These calculated values have been blurred a little, so none is exact

{"formula": "α-quartz SiO2", "sg": "P3221", "case": "C on O's site next to Mg on Si's site", "xc": "approximate hybrid DFT (HSE06)", "(-1/-2) double acceptor level above the valence band [eV]": 5.34}
{"formula": "β-gallium sesquioxide", "sg": "C2/m", "case": "Al at the Ga position paired with Ca at the Ga position", "xc": "approximate hybrid DFT (HSE06)", "(+1/0) donor level above the valence band [eV]": 0.82}